Estimates from a network trained on simulations for real and hypothetical materials (not simulated directly):

Zn3FeCo11GeB3 (Imma, #74) by ML-DFT-r2SCAN (remark: without LO-TO splitting) -> highest-frequency Γ mode without LO–TO splitting 608 cm^-1